Rough figures, taken from calculations and perturbed at random.

Turning to Si on B's site next to a vacancy of N in BN (F-43m) (remark: v_N can rearrange into a lower defect), the approximate HSE06 binding energy (positive if they attract) (between neutral defects) amounts to about 5.5 eV.
Result for the complex formed by Ti substituting for Hf and Y substituting for Hf in hafnon (hafnium orthosilicate), approximate HSE06 level, binding energy (positive if they attract) (between neutral defects): 0.2 eV.
The approximate HSE06 binding energy (positive if they attract) (between neutral defects) for the complex formed by Mg substituting for In and an O monovacancy in c-indium sesquioxide is about 3.36 eV.
The value we adopt for the approximate HSE06 binding energy (positive if they attract) (between neutral defects) of the complex formed by Cu substituting for Zn and F substituting for O in wurtzite zinc(II) oxide (P6_3mc, no. 186) is about 0.58 eV.
In approximate HSE06, the binding energy (positive if they attract) (between neutral defects) associated with the complex formed by Ga substituting for In and an O self-interstitial in c-indium sesquioxide is about 0.83 eV.
Using approximate HSE06, we find that the binding energy (positive if they attract) (between neutral defects) for the complex formed by Hf substituting for In and Li substituting for Zn in InGaZnO4 (IGZO) (P2/m, no. 10, ordered alloy) is about 2.97 eV.
Turning to In on Zn's site next to Mg on Zn's site in wurtzite ZnO (P63mc), the approximate HSE06 binding energy (positive if they attract) (between neutral defects) amounts to -0.03 eV.
In the approximate HSE06 description of the complex formed by C substituting for O and N substituting for O in α-quartz silicon dioxide, the binding energy (positive if they attract) (between neutral defects) is about 2.03 eV.
For the binding energy (positive if they attract) (between neutral defects) of N on O's site next to N on O's site in ZrSiO4 (I41/amd), approximate HSE06 yields about 1.09 eV.
